Formula	Symmetry	Case	Theory	Remark	Result
Ni4CuGe	C2/m	(010) slab	ML-r²SCAN	-	surface energy 1.91 J/m²
Mn2Cu10Si2Sn	P4/mmm	-	ML-r²SCAN	-	bulk modulus 136 GPa
W	Im-3m	dilute Ga solute	ML-r²SCAN	-	heat of solution from its element 0.75 eV
Zn3Sc2O6	Pmc21	-	ML-r²SCAN, quasi-harmonic to first order	-	mean linear thermal expansion at 300 K by r2SCAN 5.8 10⁻⁶/K
Lu2ZnCdCu2Se6	P-1	-	ML-r²SCAN and r²SCAN+rVV10	-	static dielectric constant 14.6
Co(0001) deposited on 4H-structured SiC(10−10)	-	-	ML-r²SCAN+rVV10 with HSE06 band edges	-	electron barrier 1.64 eV
Sr24Ca16Bi25Te5	Cmmm	(010) slab	ML-r²SCAN	-	adsorption energy of H by r2SCAN -0.38 eV
CaTi5O11	Pnma	-	ML-G0W0 with spin-orbit coupling	-	predicted band gap 4.64 eV
SrSn(VO4)2	C2/c	tin self-interstitial, in the growth that favours it most	ML-r²SCAN with HSE06 band edges	further charges may be stable	formation energy with Fermi level in mid gap 0.86 eV
potassium iodide	P63/mmc	(10-10) slab	ML-r²SCAN	-	ionization potential 5.63 eV
Cr(110) deposited on W-terminated W2B(001)	-	-	ML-r²SCAN+rVV10	this method failed a lab check	work of separation 5.22 J/m²
TaTiV3Mo3C2	Cmcm	-	ML-r²SCAN	without LO-TO splitting	highest zone-center phonon frequency 666 cm⁻¹